Estimates for ideal, clean interfaces

formula, functional, remark, ideal work of separation [J/m²]
tetragonal Sn (110)/α-GaF₃ (0001) stack, ML-r²SCAN+rVV10, this method failed a lab check: work of separation, 1.2
tetragonal Ir₃Si (101)/cubic LuRh₂ (111) stack, ML-r²SCAN+rVV10, -, 4.8
CuPd (110) bonded to BaSO₄ (100), ML-r²SCAN+rVV10, this method failed a lab check: a work of adhesion's change between two substrates, 0.6
Mg (0001) bonded to MgCO₃ (101̄4), ML-r²SCAN+rVV10, this method failed a lab check: a work of adhesion's change between two substrates, 0.4
MgCu2-type ScNi₂ (111)/tetragonal NbAs (103) stack, ML-r²SCAN+rVV10, -, 3.1
Fd-3m Gd2Ti2O7(110) on Fm-3m Cs2TeCl6(110), ML-r²SCAN+rVV10, -, 0.5
hexagonal Nb₅N₆ (0001)/B32 LiGa (111) stack, ML-r²SCAN+rVV10, -, 2.7
rhombohedral NiCl₂ (0001)/orthorhombic ScAlN₂ (100) [wurtzite (11-20)] stack, ML-r²SCAN+rVV10, -, 0.5
L12 ThRh₃ (110)/cubic InP (110) stack, ML-r²SCAN+rVV10, this method failed a lab check: work of separation, 3.6
I-42d AgGaSe2(101) on R-3m CuCrO2(1-102), ML-r²SCAN+rVV10, -, 1
cubic LaMg (100)/trigonal La₂O₂S (011̄1) stack, ML-r²SCAN+rVV10, this method failed a lab check: work of separation, 1.2
body-centered cubic Ta (100)/tetragonal Nb₃Si₂ (110) stack, ML-r²SCAN+rVV10, -, 5
3C-Ag (111)/tetragonal Cu₂CdGeSe₄ (001) stack, ML-r²SCAN+rVV10, this method failed a lab check: work of separation, 0.9
orthorhombic ZrGe₂ (021)/tetragonal PdHg (110) stack, ML-r²SCAN+rVV10, -, 1.9
orthorhombic ZnSiN₂ (010)/cubic BaS (100) stack, ML-r²SCAN+rVV10, -, 0.8
orthorhombic TiSi (210)/face-centered cubic Pd (100) stack, ML-r²SCAN+rVV10, -, 4.2
I4/mcm Ta2Ni(101) on P4/mbm V3B2(100), ML-r²SCAN+rVV10, -, 5.6
orthorhombic SrSn (010)/TiO₂ (110) (P4₂/mnm) stack, ML-r²SCAN+rVV10, this method failed a lab check: work of separation, 1.1
Im-3m Li(100) on R-3c Al2O3(01-12), ML-r²SCAN+rVV10, this method failed a lab check: work of separation, 1.3
Cmmm BiTi8O7(010) on Fm-3m RbI(100), ML-r²SCAN+rVV10, this method failed a lab check: work of separation, 0.4
CoAl (110) bonded to YSi (111), ML-r²SCAN+rVV10, "this method has passed no lab check, and failed one on pairs that react", 2.7
hexagonal MoC (101̄1)/palmierite-type Ba₃V₂O₈ (0001) stack, ML-r²SCAN+rVV10, this method failed a lab check: work of separation, 0.7
cubic Rb₂O (110)/cubic BaSnO₃ (110) stack, ML-r²SCAN+rVV10, -, 1
orthorhombic PdGe (011)/tetragonal YPO₄ (100) stack, ML-r²SCAN+rVV10, this method failed a lab check: work of separation, 0.5